{"formula": "BaScO2Cl", "sg": "P4/mmm, no. 123", "xc": "ML-r²SCAN", "ε_ionic": 21.9}
{"formula": "Ca2ZnCrN4", "sg": "I-42m, no. 121", "xc": "ML-r²SCAN", "ε_ionic": 11.2}